Surrogate-model predictions

compound & functional & work of separation [J/m²] \\
\hline
NdTe(100)/LaSb(100) interface & ML-estimated r²SCAN+rVV10 & 1.41 \\
P63/mmc Ti3SiC2(0001) on P6/mmm YSi2(10-11) & ML-estimated r²SCAN+rVV10 & 3.52 \\